Approximate values from a learned model

AlTi2SbO8 (space group Cmmm) / ML-DFT-r2SCAN / energy difference between the first and second conduction bands: 0.8 eV